Estimates, from a fitted model

For each compound: ML-estimated highest optical phonon frequency [cm-1]; ML-estimated enthalpy of formation ΔH_f [eV/atom]
AgB2K is 1411 0.12
PrFe3B4O12 is 1298 -2.47
GdSeF is 326 -3.13
NiCrMoO7 is 1011 -1.69
Ba2MgTe3 is 209 -1.70
CeZn12Au4 is 230 -0.29
Ba(ZnN)2 is 507 -0.46
Cs2LiInS6 is 489 -0.99